Ti$_2$N(111) (anti-rutile type)–Cu(001) interface; ML-r2SCAN+rVV10 (remark: this method failed a lab check); work of separation: 2.9 J m⁻²
Rh(111) on C(001) (diamond structure); ML-r2SCAN+rVV10 (remark: this method failed a lab check); work of separation: 4.1 J m⁻²
BeO(11−20) (wurtzite type)–Cu(111) interface; ML-r2SCAN+rVV10 (remark: this method failed a lab check); work of separation: 0.6 J m⁻²
HfO$_2$(111) (baddeleyite structure)–Cu$_3$Au(111) interface; ML-r2SCAN+rVV10 (remark: this method failed a lab check); work of separation: 0.9 J m⁻²
Mo-terminated Mo$_3$Si(001) (A15 type)–Pb(111) interface; ML-r2SCAN+rVV10 (remark: this method failed a lab check); work of separation: 2.0 J m⁻²
Sn-terminated Zr$_2$SnC(0001) (211 MAX type)–Zn(0001) interface; ML-r2SCAN+rVV10 (remark: this method failed a lab check); work of separation: 1.5 J m⁻²
CdF$_2$(110) (fluorite type)–Ni(111) interface; ML-r2SCAN+rVV10 (remark: this method failed a lab check); work of separation: 1.2 J m⁻²
ZrO$_2$(101) (tetragonal zirconia structure)–Li(110) interface; ML-r2SCAN+rVV10 (remark: this method failed a lab check); work of separation: 1.2 J m⁻²
TiAl-terminated Ti$_3$AlN(001) (antiperovskite type)–Cu(001) interface; ML-r2SCAN+rVV10 (remark: this method failed a lab check); work of separation: 3.3 J m⁻²
MoSi$_2$(110) (molybdenum disilicide type)–TiAl(101) interface; ML-r2SCAN+rVV10 (remark: this method failed a lab check); work of separation: 3.8 J m⁻²
K-terminated KMgF$_3$(001) (cubic perovskite type)–TiAl(101) interface; ML-r2SCAN+rVV10 (remark: this method failed a lab check); work of separation: 0.4 J m⁻²
TiSi(110) (FeB type)–Cu(001) interface; ML-r2SCAN+rVV10 (remark: this method failed a lab check); work of separation: 2.9 J m⁻²
Sr$_2$TiO$_4$(001) (K2NiF4 type)–Pd(001) interface; ML-r2SCAN+rVV10 (remark: this method failed a lab check); work of separation: 1.2 J m⁻²
KBr(001) (rock salt type)–In(101) interface; ML-r2SCAN+rVV10 (remark: this method failed a lab check); work of separation: 0.3 J m⁻²
NiAl(110) on SnO2(100) (rutile structure); ML-r2SCAN+rVV10 (remark: this method failed a lab check); work of separation: 2.1 J m⁻²
In(101) on InTaO4(−111) (wolframite structure); ML-r2SCAN+rVV10 (remark: this method failed a lab check); work of separation: 0.7 J m⁻²